Machine-learning estimates, not calculations

formula & symmetry & case & theory & result \\
\hline
Hf0.5Zr0.5O2 in hafnia's polar orthorhombic form, with Hf and Zr in alternate (001) planes & - & V_Hf-Na_i complex & estimated HSE06 & binding energy (positive if they attract) (v_Hf(-2) + Na_i(+1) → v_Hf–Na_i(-1)) 2.32 eV \\
InGaZnO4 & P2/m & substitutional Ge on the Ga site and the F_i defect side by side, an ordered alloy & ML-HSE06 & binding energy, neutral complex from neutral partners 2.46 eV \\
C & Fd-3m & complex of Sn replacing a C atom and a Na_i interstitial & ML-predicted HSE06 & binding energy (positive if they attract) (Fermi level at the conduction band's bottom) 0.46 eV \\
cubic In2O3 & - & Zr_In-Be_i complex & estimated HSE06 & binding energy (positive if they attract) (between neutral defects) -0.73 eV \\
zinc-blende SiGe & F-43m & complex of a F interstitial and an extra, interstitial K atom, an ordered alloy & estimated HSE06 & binding energy associated with F_i(-1) + K_i(+1) → F_i–K_i(0) 0.6 eV \\
wurtzite GaN & P63mc & one Mg atom in place of a host Ga atom in the first coordination shell of substitutional Cl on the N site & ML-estimated HSE06 & binding energy in the neutral charge state 4.14 eV \\
B4 ZnO & - & interstitial H in the first coordination shell of the Hf-on-Zn substitution & estimated HSE06 & equilibrium binding energy at mid-gap -0.91 eV \\
4H-SiC & - & nearest-neighbor pair of O on the Si site and As in place of one Si atom & ML-predicted HSE06 & energy lowering upon pairing, As_Si(+1) + O_Si(-2) → As_Si–O_Si(-1) 1.55 eV \\
periclase (MgO) & - & Ga on Mg's site next to interstitial Cu & surrogate HSE06 & complex binding energy with E_F at the valence band's top -1.09 eV \\
zinc-blende ZnS & - & first-neighbour pair formed by one O atom in place of a host S atom and C substituting for Zn & ML-predicted HSE06 & binding energy for E_F pinned at the valence band's top 0.74 eV \\
bulk hexagonal BN & - & Ga_B-Cu_i pair & ML-estimated HSE06 & binding energy (positive if they attract) (between neutral defects) 1.67 eV \\
β-Ga2O3 & - & In replacing a Ga atom paired with Mo at a Ga site & ML-estimated HSE06 & binding energy for all-neutral constituents 0 eV \\